A fitted model's guesses (not calculations)

At the ML-r2SCAN level, SrAl4O7 in Pmn21 shows a largest longitudinal e of 1.97 C/m².
According to ML-r2SCAN, lithium niobate in R3c, No. 161 has a largest longitudinal e of 4.72 C/m².
According to ML-r2SCAN+rVV10 and r2SCAN, BaAg₂SiSe₄ in I222, No. 23 has a largest longitudinal e of 0.08 C/m².
According to ML-r2SCAN+U and HSE06, CaNiV₄O₁₂ in C2, No. 5 has a largest longitudinal e of 0.12 C/m².
According to ML-r2SCAN+rVV10 and r2SCAN, MgBiScTe₄ in I4̄, No. 82 has a largest longitudinal e of 0.32 C/m².
According to ML-r2SCAN, SrBi₄O₇ in Pmn2₁, No. 31 has a largest longitudinal e of 1.48 C/m².
According to ML-r2SCAN, NaTaTi₂CrO₁₀ in P2, No. 3 has a largest longitudinal e of 1.72 C/m².
According to ML-r2SCAN, Zn₄Cu₂AsPbO₉ in C2, No. 5 has a largest longitudinal e of 1.15 C/m².
At the ML-r2SCAN level, BaCdO₂ in Fdd2, No. 43 shows a largest longitudinal e of 1.25 C/m².
According to ML-r2SCAN+U and HSE06, Sr₃CoNbO₇ in P1, No. 1 has a largest longitudinal e of 1.84 C/m².
According to ML-r2SCAN, AgMg₂GaS₄ in P3, No. 143 has a largest longitudinal e of 0.36 C/m².
At the ML-r2SCAN+rVV10 and r2SCAN level, Ge₂H₂O₄Sr in P2₁2₁2₁, No. 19 shows a largest longitudinal e of 0.04 C/m².
According to ML-r2SCAN+U and HSE06, Bi₂NiGaO₆ in R3, No. 146 has a largest longitudinal e of 2.24 C/m².
According to ML-r2SCAN+rVV10 and r2SCAN, Bi₄Te₃Se₃ in Cm, No. 8 has a largest longitudinal e of 0.29 C/m².
At the ML-r2SCAN+U and HSE06 level, Sr₂Pu₂ZrF₁₄ in P4̄, No. 81 shows a largest longitudinal e of 0.19 C/m².
According to ML-r2SCAN+U+rVV10 and HSE06, LaSe(SeH) in R3m, No. 160 has a largest longitudinal e of 0.28 C/m².
At the ML-r2SCAN level, Mg2HgCSe3Te in Cm shows a largest longitudinal e of 0.30 C/m².
According to ML-r2SCAN and PBEsol+U, CuCrSnO₆ in P4₂nm, No. 102 has a largest longitudinal e of 0.41 C/m².
According to ML-r2SCAN+U and HSE06, CaYNiTaO6 in Pc has a largest longitudinal e of 0.37 C/m².
According to ML-r2SCAN+U and HSE06, Ti2S2F3 in Cc has a largest longitudinal e of 0.52 C/m².
According to ML-r2SCAN, CaSbF₅ in Cc, No. 9 has a largest longitudinal e of 0.60 C/m².
At the ML-r2SCAN+rVV10 and r2SCAN level, ZnScAlTe₂Se₂ in P1, No. 1 shows a largest longitudinal e of 0.21 C/m².
At the ML-r2SCAN+U and HSE06 level, SrNi₃(CO₃)₄ in R32, No. 155 shows a largest longitudinal e of 0.41 C/m².
According to ML-r2SCAN, Ca₂NbN₃ in Cmc2₁, No. 36 has a largest longitudinal e of 1.73 C/m².
At the ML-r2SCAN level, Hg₂SnSiP₄ in I4̄, No. 82 shows a largest longitudinal e of 0.18 C/m².
According to ML-r2SCAN+U and HSE06, Sc₃CoO₆ in Cmc2₁, No. 36 has a largest longitudinal e of 0.64 C/m².
At the ML-r2SCAN level, silver hexafluorotitanate in P6̄2m, No. 189 shows a largest longitudinal e of 0.34 C/m².
According to ML-r2SCAN, wurtz-stannite Li₂CdSnS₄ has a largest longitudinal e of 0.37 C/m².
At the ML-r2SCAN+rVV10 and r2SCAN level, MgGaInTe₄ in I4̄, No. 82 shows a largest longitudinal e of 0.13 C/m².
According to ML-r2SCAN and HSE06, Sr₂GdCu₂GaS₇ in Ima2, No. 46 has a largest longitudinal e of 0.40 C/m².
At the ML-r2SCAN+rVV10 and r2SCAN level, Ga₂SbAs in P4̄m2, No. 115 shows a largest longitudinal e of 0.28 C/m².
According to ML-r2SCAN, Hg₂GeSiN₄ in I4̄, No. 82 has a largest longitudinal e of 0.61 C/m².